Estimated by a model fitted to DFT

crystal & symmetry & system & functional & remark & (6-/5-) charge transition level above the VBM [eV] \\
\hline
o-HfO2 & Pca2_1, #29 & substitutional Ta on the Hf site neighboring substitutional Sc on the Hf site & surrogate HSE06 hybrid DFT & shallow levels aren't counted & 5.84 \\